Rough figures, taken from calculations and perturbed at random

Calculations on the Ca_Al–Sc_Al complex in 2H-AlN with approximate HSE06 hybrid DFT yield a (+/0) defect level above the top of the valence band of 0.41 eV.